Surrogate-model predictions for materials that may not exist.

Crystal  Space group  Theory  Birefringence at long wavelengths
monoclinic Mg2Zr4Cd2CuO14  #12  ML-r2SCAN shifted to the HSE06 gap  0.28